Every entry in this file is a machine-learned estimate of what the listed functional would return, not a calculated or measured result. Some random noise has been added.

In the case of the nearest-neighbour pair of Zr occupying one Si site and the Cd-on-Si substitution in silicon, the binding energy (drop in energy from two distant neutral defects to one neutral pair) from estimated HSE06 is 1.0 eV.
System: one Al atom in place of a host B atom and substitutional N on the As site side by side in zinc-blende BAs; functional: estimated HSE06; pair binding energy (energy of the isolated neutral defects minus that of the neutral pair): 2.3 eV.
What does estimated HSE06 give for the binding energy (energy released when two neutral defects form a neutral pair) of Pd substituting for Hf with an extra Nb atom between lattice sites as its nearest neighbour in polar orthorhombic HfO2? about 8.4 eV.
System: germanium with a single F atom replacing Ge sitting right next to an interstitial S atom (remark: all defects neutral); functional: estimated HSE06; pair binding energy: 2.9 eV.
Within the estimated r2SCAN approximation, the segregation energy for the Li_i defect at the interface that SiGe(110) forms with Gd3Si5 (remark: an idealized interface) takes the value -0.44 eV.
The short answer is that the estimated r2SCAN relaxed work of separation for the Na(110)/TaN(001) (rock salt structure) boundary decorated with 5.2 P atoms per square nanometre (remark: not checked against measurements) is 0.3 J/m2.
Applied to bixbyite-type In2O3(110) coated with Rh(001), with a sheet density of 1.2e15 P atoms per cm² at the boundary (remark: not checked against measurements), estimated r2SCAN gives the work of separation as 0.85 J/m2.
We consider substitutional Ca on the Ge site in the first coordination shell of the Si vacancy in SiGe (F-43m), for which the estimated HSE06 pair binding energy (energy of the isolated neutral defects minus that of the neutral pair) is 3.02 eV.
System: the nearest-neighbour pair of an extra Sc atom between lattice sites and the As-on-Si substitution in Si; functional: estimated HSE06; defect binding energy (pair and separate parts all uncharged, positive means bound): 0.4 eV.
Turning to Au(111) on Nb-ended aluminium diboride-type NbB2(0001) with Cr at an areal density of 10.0 nm^-2 where the two meet (remark: this method has passed no lab check, and failed one on pairs that react), the estimated r2SCAN+rVV10 relaxed work of adhesion amounts to 4.1 J/m2.
Entry for an extra Li atom between lattice sites immediately neighbouring substitutional S in silicon: estimated HSE06 neutral-pair binding energy (positive when the pair is more stable than its separate neutral parts) = about 0.59 eV.
Next is the Cr interstitial placed at the amorphous Y0.8Al0.2O1.5-on-Si(001) interface (remark: an idealized interface; a learned potential made the glass), where estimated r2SCAN puts the best-site segregation energy at about 0.3 eV.
